These calculated values have been blurred a little, so none is exact

Task: estimate the approximate HSE06 result for vacancy-mediated S_O (V_O partner) in the +2 charge state in TiO2 in P42/mnm (rutile).
Answer: migration barrier (within the (0 0 1) plane) 2.09 eV

Task: estimate the approximate r2SCAN result for Ti in interstitial configuration, q = +4 in polar orthorhombic HfO2.
Answer: migration enthalpy (along [0 0 1]) 2.88 eV

Q: What does approximate HSE06 give for N migration by the vacancy mechanism in SiC in P63mc (4H, on Si's site, paired with a vacancy of Si, charge -2, unpaired electrons: 1)?
A: The long-range migration barrier (within the (0 0 1) plane) is 6.34 eV.

Q: What does approximate r2SCAN give for the +3 state of interstitial In in MgO in Fm-3m (rock-salt) (remark: In r2SCAN a form with the displaced host atom further from the guest, or the host further rearranged, lies up to 0.9 eV below the lowest compact form)?
A: The rate-limiting migration barrier (in all three dimensions) is 2.11 eV.

Task: estimate the approximate r2SCAN result for Co migration by the interstitial mechanism in GaP in F-43m (zinc-blende, charge 0, unpaired electrons: 1) (remark: The search reached its limit of time before it had tried every likely hop, so a lower path is likelier than usual).
Answer: long-range migration barrier (in all three dimensions) 0.03 eV

Q: What does approximate r2SCAN give for Cl in interstitial configuration [-1] in tetragonal SrTiO3?
A: The migration barrier (in all three dimensions) is 1.4 eV.

Q: What does approximate HSE06 give for As on the N site paired with a N vacancy carrying total charge +1 in orthorhombic Si2N2O (remark: The program warned of excitonic_instability at the lowest form or on the highest hop, so an electronic state may not be the lowest; At the highest saddle the closed shell isn't the lowest electronic state)?
A: The migration enthalpy (along [0 0 1]) is 4.22 eV.

Task: estimate the approximate HSE06 result for Cl in interstitial configuration, q = +1 in LaAlO3 in R-3c (rhombohedral).
Answer: long-range migration barrier (in all three dimensions) 2 eV

Q: What does approximate r2SCAN give for N_int(0) in zinc-blende ZnTe (unpaired electrons: 1) (remark: The search reached its limit of time before it had tried every likely hop, so a lower path is likelier than usual)?
A: The migration barrier (in all three dimensions) is 1.08 eV.

Task: estimate the approximate r2SCAN result for the interstitial Si atom in the 0 charge state in Y2O3 (bixbyite).
Answer: migration enthalpy (in all three dimensions) 1.71 eV

Task: estimate the approximate r2SCAN result for diffusing As interstitials with charge -1 in BeO in P63mc (wurtzite).
Answer: migration enthalpy (in all three dimensions) 0.64 eV

Q: What does approximate r2SCAN give for interstitial chromium diffusion in Ga2O3 in C2/m (β-phase, charge +3, unpaired electrons: 3) (remark: In r2SCAN a form with the displaced host atom further from the guest, or the host further rearranged, lies up to 0.3 eV below the lowest compact form; By the program's test, r2SCAN's top is a crossing of two electronic states, and not a smooth saddle)?
A: The hopping barrier for long-range diffusion (along [0 0 1]) is 1.66 eV.